Estimated by a model fitted to DFT

surrogate HSE06 gives P on the Ga site paired with a Ga vacancy with charge -1 in GaAs (zinc-blende) a long-range migration barrier of 2.78 eV.

surrogate r2SCAN predicts that Si_int(-2) in diamond has a kinetic barrier to long-range diffusion of 4.21 eV.

ML-HSE06 predicts that the Ta interstitial with charge 0 in β-Si3N4 has a hopping barrier for long-range diffusion of 1.11 eV.

ML-estimated r2SCAN predicts that migration of interstitial iodine in WSe2 [P63/mmc] (bulk 2H, charge +1) has an energy barrier for diffusion (excluding formation) of 1.1 eV.

ML-r2SCAN gives Al_i with charge +1 in LiTaO3 [R3c] (rhombohedral) a migration barrier of 1.44 eV.

ML-r2SCAN gives S on interstitial sites in charge state 0 in YOF [R-3m] (rhombohedral) a migration energy of 1.11 eV.

ML-predicted r2SCAN predicts that Lu atom at an interstitial site, q = +1 in 3C-SiC has a long-range migration barrier of 1.76 eV.

surrogate HSE06 predicts that the -5 state of Li on Ga moving with a neighbouring V_Ga in wurtzite GaN has an activation energy for migration of 1.93 eV.

surrogate HSE06 gives interstitially diffusing S carrying total charge +2 in InP (zinc-blende) a migration barrier of 1.38 eV.

ML-predicted r2SCAN gives vacancy-assisted Nb on Pt sites (with V_Pt) in Pt (fcc) a hopping barrier for long-range diffusion of 1.32 eV.

ML-predicted r2SCAN gives Te_O + V_O complex with charge +2 in SrTiO3 [I4/mcm] (tetragonal) a rate-limiting migration barrier of 1.45 eV.

estimated r2SCAN gives W_int^+1 in CdTe [F-43m] (zinc-blende) a diffusion barrier of 0.91 eV.

ML-estimated HSE06 predicts that Au interstitial carrying total charge +1 in HfZrO4 [Pc] (ordered ferroelectric) has a migration barrier of 1.18 eV.

ML-predicted HSE06 predicts that migration of interstitial La in YF3 [Pnma] (orthorhombic, charge +3) has a long-range migration barrier of 2.02 eV.

ML-predicted r2SCAN predicts that the W_Ga–V_Ga complex carrying total charge 0 in zinc-blende GaSb has a migration barrier of 2 eV.

ML-predicted r2SCAN predicts that S migration by the vacancy mechanism in ZnSe [F-43m] (zinc-blende, on Se's site, paired with a vacancy of Se, charge 0) has an activation energy for migration of 2.22 eV.

ML-estimated r2SCAN predicts that vacancy-mediated Cd_Co (V_Co partner) in CoSi2 (fluorite-type) has a long-range migration barrier of 2.84 eV.

estimated r2SCAN gives the +6 state of W on interstitial sites in SnO [P4/nmm] (tetragonal) an energy barrier for diffusion (excluding formation) of 1.58 eV.

ML-predicted r2SCAN predicts that Ta atom at an interstitial site in the +1 charge state in Si2N2O (orthorhombic) has an activation energy for migration of 0.99 eV.

ML-estimated r2SCAN gives Sb migration by the vacancy mechanism in Si [Fd-3m] (diamond-cubic, on Si's site, paired with a vacancy of Si, charge +2) a hopping barrier for long-range diffusion of 1.61 eV.

surrogate HSE06 predicts that the Br_Te–V_Te complex [+1] in ZnTe [F-43m] (zinc-blende) has a migration barrier of 2.03 eV.

ML-estimated HSE06 predicts that the interstitial Mn atom, q = +3 in Ge (diamond-cubic) has a migration barrier of 0.7 eV.

estimated HSE06 gives As(i), q = +1 in SnO2 (rutile) a diffusion barrier of 0.77 eV.

estimated HSE06 gives Ga(i) with charge +3 in CaF2 (fluorite-type) a migration barrier of 2.04 eV.